These calculated values have been blurred a little, so none is exact.

What does approximate r2SCAN give for the segregation energy (from the interior of GaAs) of O in place of As at the interface of Al0.5Ga0.5As on GaAs(001) (1.56×10¹⁴ per cm²)? -1.13 eV.
For a complex of a lanthanum atom occupying a hafnium lattice site and a tin atom occupying a hafnium lattice site in monoclinic hafnium dioxide, the transition level above valence band (-1/-3) at the approximate r2SCAN level of theory is 4.14 eV.
With the approximate HSE06 functional, the segregation energy (from the interior of GaN) for the chlorine interstitial at the interface between Al0.25Ga0.75N and the GaN(0001) substrate (2.85 x 10^14 cm^-2) (remark: a nearly equal site gives another shift) works out to -0.1 eV.
The approximate r2SCAN prediction for the migration barrier (in all three dimensions) of As_i migration in anatase titania (5+ charge state) is 1.7 eV.
Approximate r2SCAN puts the metastable transition level above valence band (+3/+2) for a complex of an oxygen vacancy defect and interstitial hydrogen in hafnium orthosilicate (I4_1/amd) at about 3.0 eV.
Entry for platinum-vacancy-assisted migration of platinum-site magnesium in fcc platinum: approximate r2SCAN activation energy of diffusion = about 1.99 eV.
For Sn substituting for Ge in the amorphous layer at the Ti0.33(Si,Ge)0.67/Si0.5Ge0.5 interface (site 4, coordinated by 2 Ti, 3 Ge and 1 Si, sample 4), the segregation energy from the bulk expected from approximate HSE06 + SOC is -0.63 eV.
In the approximate r2SCAN+rVV10 with HSE06 band edges description of PbZrO3(001) [Pbam]/BaTiO3(11-20) [R3m], the valence offset (film less substrate) is about 1.87 eV.
For a system consisting of 1L-WSi2N4 on a Sn(100) electrode (remark: this method failed a lab check: a barrier's change between two contacts, against spectra), the approximate r2SCAN+rVV10 with HSE06 band edges electron barrier is 1.29 eV.
Approximate HSE06 + SOC puts the electron barrier from the first layer into the second for the junction between InP0.875As0.125 and Al0.3125In0.6875As grown on InP(001) at about 0.04 eV.
In approximate HSE06, the migration barrier (along [0 0 1]) associated with Au migration by the interstitial mechanism in SiO2 (P3221, α-quartz, charge +1) is 0.0 eV.
The short answer is that the approximate HSE06 transition level below conduction band (0/-1) for a complex of a strontium atom occupying a zirconium lattice site and interstitial fluorine in monoclinic zirconium oxide (P2_1/c) (remark: Sr_Zr–F_i(0) can rearrange into a lower defect; the host may rearrange around Sr_Zr–F_i(0); Sr_Zr–F_i(-1) can rearrange into a lower defect; the host may rearrange around Sr_Zr–F_i(-1); Sr_Zr–F_i can rearrange into a lower defect) is 5.1 eV.
For a complex of a molybdenum atom occupying an indium lattice site and a tin atom occupying an indium lattice site in bixbyite indium sesquioxide, approximate HSE06 gives the binding energy (positive if they attract) (between neutral defects) as 0.1 eV.
